Formula, Space group, System, Theory, Result
V₂Mo₃Nb, Cmcm, -, ML-r²SCAN, enthalpy of formation -0.09 eV atom⁻¹
La2Mn8InSn, P-4m2, (100) surface, ML-r²SCAN, surface energy 1.20 J m-2
CuUBr₂Cl₄, C2, -, ML-HSE06, estimated E_gap 2.02 eV
ZrTaZnAgRu₇, P6/mmm, -, ML-r²SCAN, B0 227 GPa